Estimates for ideal, clean interfaces

crystal	theory	remark	work of separation W_sep [J m⁻²]
orthorhombic PdGe (101) deposited on monoclinic TaAs2 (10-1)	estimated r²SCAN+rVV10	-	2.11
cubic FeNi3 (110) deposited on hexagonal V2AlC (0001)	estimated r²SCAN+rVV10	-	5.39
α-V3S (101) deposited on β-Li3Sb (111)	estimated r²SCAN+rVV10	this method failed a lab check: work of separation	1.28
P6/mmm YSi2(11-20) on P-3m1 La2O3(0001)	estimated r²SCAN+rVV10	this method failed a lab check: work of separation	1.28
Fm-3m TiC(100) on Pmn21 AgCd2GaS4(100)	estimated r²SCAN+rVV10	this method failed a lab check: work of separation	0.84
Fm-3m Au(100) on P-43m Cu3NbS4(100)	estimated r²SCAN+rVV10	this method failed a lab check: work of separation	1.15
TiAl3-type NbGa3 (112) deposited on rhombohedral NaRhO2 (0001)	estimated r²SCAN+rVV10	this method failed a lab check: work of separation	0.8
hexagonal Pt2Si3 (10-10) deposited on Td-TaIrTe4 (001)	estimated r²SCAN+rVV10	-	0.65
orthorhombic PtGe (001) deposited on tetragonal MoO2 (101)	estimated r²SCAN+rVV10	-	1.56
Pnnm PtGe2(010) on I41md TaP(001)	estimated r²SCAN+rVV10	-	3.46
I-42m Zr3GeO8(001) on P-31m CdAs2O6(10-10)	estimated r²SCAN+rVV10	-	2.39
tetragonal TaAs (101) deposited on hexagonal Mo2GaC (10-10)	estimated r²SCAN+rVV10	-	2.27